Properties predicted by machine learning (not simulated directly):

We ran ML-r2SCAN+U on Cu6Mo11W2O36 (space group F-43m) and found that its orientation-averaged linear expansion coefficient α(300 K) is 7.3 10⁻⁶/K.

When NbV2Te3 (space group Fm-3m) is calculated with ML-r2SCAN, the orientation-averaged linear expansion coefficient α(300 K) is 12.7 10⁻⁶/K.

When tetragonal Fe4Zn3MgO8 (space group P-42_1m, no. 113) is calculated with ML-r2SCAN+U, the orientation-averaged linear expansion coefficient α(300 K) is 5.4 10⁻⁶/K.

We ran ML-r2SCAN, quasi-harmonic to first order on hexagonal Ta5SiNi3Ir3 (space group P-6m2, no. 187) and found that its direction-averaged linear expansion coefficient αL(300 K) computed with the r2SCAN functional is 7.4 10⁻⁶/K.

When BaCu2Sb2 (space group C2/m) is calculated with ML-r2SCAN, the orientation-averaged linear expansion coefficient α(300 K) is 18.2 10⁻⁶/K.

When cubic IrTiSi (space group F-43m, no. 216) is calculated with ML-r2SCAN, quasi-harmonic to first order, the direction-averaged linear expansion coefficient αL(300 K) computed with the r2SCAN functional is 6.8 10⁻⁶/K.

When hexagonal CsSrAs (space group P6_3/mmc, no. 194) is calculated with ML-r2SCAN, the orientation-averaged linear expansion coefficient α(300 K) is 21.9 10⁻⁶/K.

We ran ML-r2SCAN on cubic AcLaO3 (space group I2_13, no. 199) and found that its orientation-averaged linear expansion coefficient α(300 K) is 7.6 10⁻⁶/K.